Machine-learning estimates for materials that may not exist (not calculations)

[ML-r2SCAN+rVV10 with HSE06 band edges] P6/mmm TiB2 (10-12) on a R-3m ScAlCO (11-20) substrate (remark: this method failed a lab check): n-type barrier height = 0.4 eV
[ML-HSE06 on a learned potential's paths] FeAg2SbSe4 in I-42m, Ag diffusion via vacancies, ion charge: 1, path: the easiest: migration energy barrier = 0.4 eV
[ML-r2SCAN+rVV10] Mg3O5H4 in P-3m1: electron band mass = 0.5 m0
[ML-r²SCAN] LaC2 in contact with CdTe (001): interfacial energy σ = -0.7 J/m²
[ML-r²SCAN] Al3MoPt12 in Pmmm: shear modulus of elasticity = 95 GPa
[ML-r²SCAN] AgZn2Rh4V in P4/mmm: shear modulus of elasticity = 73 GPa
[ML-r²SCAN] SrInSiAgGe in I-4m2: bulk elastic modulus = 61 GPa
[ML-HSE] CrNi2CuO6 in R3: predicted band gap = 0.4 eV
[ML-HSE] Hg10Ga5In3Tl2Se20 in P-1, Hg monovacancy (remark: further charges may be stable): acceptor ionization energy (0/-) = 0.4 eV
[ML-r²SCAN] Pt12Sn10Tl3Ti in Pmm2: ωp = 3.9 eV
[ML-r²SCAN] Nb2O5 in P1, at a temperature of 300 K: monoisotopic lattice thermal conductivity = 4 W/m·K
[ML-r2SCAN+rVV10] 1L-PtS2 contacted by Au (100): work of separation without relaxation = 0.9 J/m²